Surrogate-model predictions for materials that may not exist.

ML-r2SCAN meta-GGA predicts that Ti₆MnCoSb (No. 189) has a slope of ln(magnetic moment) vs. ln(volume) of 5.21.